Formula, Space group, Case, Functional, Remark, Result
Ti3Ir/H-terminated diamond (111) metal-semiconductor junction, -, -, ML-r2SCAN meta-GGA, -, interface energy 0.97 J/m²
BiCo2Se6, #12, -, ML-r2SCAN+rVV10, -, formation energy -0.27 eV per atom
a-Ga0.7Pr0.3O1.5 deposited on gallium nitride, -, -, ML-r2SCAN with hybrid band edges, a learned potential made the glass; this method failed a lab check; 4f levels left out, electron barrier 0.86 eV
FeSc4Nb5O20, #13, -, ML-HSE06 hybrid DFT, -, predicted band gap 3.83 eV
Y4Mn3BeAl4S16, Ibca, "neutral Be vacancy, Be-rich", ML-r2SCAN meta-GGA, -, formation energy 2.54 eV
crystalline Ag3Al/a-Al2O3 interface, -, -, ML-r2SCAN meta-GGA, a learned potential made the glass, unrelaxed work of separation 1.05 J/m²
Au2ZrOSe4, #11, temp. 300 K, ML-r2SCAN meta-GGA, -, isotopically pure lattice thermal conductivity 3.9 W/(m K)
B4SeSO4, #148, -, ML-r2SCAN+rVV10, -, predicted band gap 3.64 eV